1. Au6Ga5Zn (Cmmm): ML-DFT-r2SCAN predicted E_gap 0.0 eV
2. amorphous SiO2/HfO2 with an oxide layer of 75% Tm and 25% Ge: ML-DFT-r2SCAN (remark: a learned potential made the glass; this method failed a lab check; the HfO2 is largely crystalline) shift in threshold voltage -0.22 V
3. Rh4RuZn (010) (Cmmm): ML-RPBE N adsorption energy (RPBE) 0.0 eV
4. Ca2ScNbGe2O10 (P-1): ML-PBE0 electronic part of the relative permittivity (ε_el) 3.5
5. Rh2ZnZr (211) (Fm-3m): ML-DFT-r2SCAN work function Φ 3.8 eV
6. non-crystalline Al0.62Sc0.38O1.5: ML-r2SCAN with HSE06's shift (remark: a learned potential made the glass; this method failed a lab check) predicted Tauc band gap 5.8 eV
7. Ge4O3S5 (R-3m): ML-DFT-r2SCAN optical dielectric constant calculated with r2SCAN 4.8
8. amorphous In8Ge3Ag3Se86: ML-r2SCAN+rVV10 (remark: a learned potential made the glass) Young's modulus 17 GPa